Ba3BiAs3 (P213, cubic), temperature: 300 by ML-r2SCAN+rVV10 -> mean lattice thermal conductivity with one isotope of each element at 300 K by the Boltzmann equation in r2SCAN 0.78 W/(m K)
Ag2MgGeO4 (P-1, triclinic), absolute temperature 300 K by ML-r2SCAN+rVV10 -> isotopically pure lattice thermal conductivity 1.89 W/(m K)
Rb8ScCrS8 (P42/nmc, tetragonal), temperature: 300 by ML-r2SCAN+rVV10 -> mean lattice thermal conductivity with one isotope of each element at 300 K by the Boltzmann equation in r2SCAN 0.58 W/(m K)
BeGa2N2 (Cm, monoclinic) by ML-r²SCAN -> mean lattice thermal conductivity with one isotope of each element at 300 K by the Boltzmann equation in r2SCAN 35 W/(m K)
Pb2GeTe3 (P3m1, trigonal), temperature: 300 by ML-r²SCAN -> mean lattice thermal conductivity with one isotope of each element at 300 K by the Boltzmann equation in r2SCAN 0.83 W/(m K)
ZnCuP2O7 (P-1, triclinic), absolute temperature 300 K by ML-r²SCAN -> isotopically pure lattice thermal conductivity 3.6 W/(m K)
Li4In3GaTe8 (P21, monoclinic) by ML-r2SCAN+rVV10 -> mean lattice thermal conductivity with one isotope of each element at 300 K by the Boltzmann equation in r2SCAN 2.77 W/(m K)
RbCd2InSe4 (C222, orthorhombic), absolute temperature 300 K by ML-r2SCAN+rVV10 -> isotopically pure lattice thermal conductivity 0.81 W/(m K)